# Predictions of a model fitted to DFT for materials that may not exist

Li2PbMgO4 in Pmn2_1, H_{i} defect by ML-r²SCAN with HSE06 band edges (remark: further charges may be stable) -> (0/-1) thermodynamic transition level above the valence band edge 2.94 eV
ordered MgTe0.5Se0.5 in I-42d, Vac_{Mg} defect by ML-r²SCAN+rVV10 with HSE06 band edges (remark: further charges may be stable) -> (0/-1) thermodynamic transition level above the valence band edge 1.32 eV
SrIn2P2 in P63/mmc, N on P's site by ML-r²SCAN with HSE06 band edges (remark: further charges may be stable) -> (0/-1) thermodynamic transition level above the valence band edge 1.05 eV
RbNa2BO3 in Pmmn, N_{O} defect by ML-r²SCAN with HSE06 band edges (remark: further charges may be stable) -> (0/-1) thermodynamic transition level above the valence band edge 3.29 eV
ordered In0.25Ga0.75P in P-43m, P_{In} defect by ML-r²SCAN with HSE06 band edges (remark: further charges may be stable) -> (0/-1) thermodynamic transition level above the valence band edge 1.89 eV
Ca2Bi2Se5 in P-3m1, Li_{Ca} defect by ML-hybrid DFT (HSE06) (remark: further charges may be stable) -> (0/-1) thermodynamic transition level above the valence band edge 0.01 eV
orthorhombic scandium tungstate, H_{i} defect by ML-DD-RSH-CAM (remark: further charges may be stable) -> (0/-1) thermodynamic transition level above the valence band edge 6.78 eV
elemental boron in Pnnm, H_{i} defect by ML-r²SCAN with HSE06 band edges (remark: further charges may be stable) -> (0/-1) thermodynamic transition level above the valence band edge 2.26 eV